Neural-network predictions for real and hypothetical materials (not calculations)

Calculations on tetragonal RbNaHgBr2Cl2 (P-4m2) with ML-r2SCAN+rVV10 yield an E_coh of 2.65 eV atom⁻¹.